These notes report only estimates from a machine-learned model of what the named methods would give, not calculations or measurements. Some random noise has been added.

The ML-predicted r2SCAN number for the segregation energy (dopant energy at the best interface site minus that inside the semiconductor) of one Ta atom in an interstitial position located at the Si(111)/Ag3Sb (relaxed from COD 1510041) boundary (remark: an idealized interface) is -1.87 eV.
The value we adopt for the ML-predicted r2SCAN best-site segregation energy of an interface between CuAl (relaxed from COD 9017528) and Si(111) containing substitutional Ga on the Si site (remark: an idealized interface) is -0.96 eV.
In the ML-predicted r2SCAN description of the W_i defect at the Si(001) face beneath a layer of amorphous Hf0.6Mg0.4O1.6 (remark: an idealized interface; a learned potential made the glass), the bulk-to-interface transfer energy (dopant energy at the best interface site minus that in the semiconductor) is 0.4 eV.
For the segregation energy (dopant energy at the best interface site minus that inside the semiconductor) of an interstitial Co atom at the interface of Si(001) with an overlayer of LaGe (remark: an idealized interface), ML-predicted r2SCAN yields -1.4 eV.
For substitutional Te at the buried interface of Cr-covered SiGe(001) (remark: an idealized interface), the segregation energy expected from ML-predicted r2SCAN is -2.3 eV.
Result for a single Te atom replacing Si at the junction of LaSe and SiGe(001) (remark: an idealized interface), ML-predicted r2SCAN level, dopant segregation energy: -1.6 eV.
If ML-predicted r2SCAN is used for the O interstitial at the interface of Ge(001) with an overlayer of ZrSi (remark: an idealized interface), the resulting segregation energy (negative when the best interface site is more stable than a site inside the semiconductor) is about -2.28 eV.
The ML-predicted r2SCAN data give the interface segregation energy for an interstitial Ti atom at the ScGa2/Si(001) interface (remark: an idealized interface) as about -1.1 eV.
Next is Ta at an interstitial site at the interface of Al on Si(111) (remark: an idealized interface), where ML-predicted r2SCAN puts the interfacial segregation energy (energy at the preferred interface site, taking the semiconductor interior as zero) at -2.55 eV.
When Cu at an interstitial site at the interface that Ge(110) forms with Be (remark: an idealized interface) is treated with ML-predicted r2SCAN, the segregation energy per dopant atom is about -1.48 eV.
Note that the ML-predicted r2SCAN solute segregation energy (energy with the dopant at its preferred interface site less that with it in the semiconductor) for B on the Ge sublattice at the buried interface of TiSi-covered Ge(111) (remark: an idealized interface) is -1.1 eV.
In the case of an extra Cr atom between lattice sites placed at the Cr (bcc)-on-SiGe(001) interface (remark: an idealized interface), the interface segregation energy (referenced to the dopant inside the semiconductor, negative if the best interface site attracts it) from ML-predicted r2SCAN is about -2.32 eV.
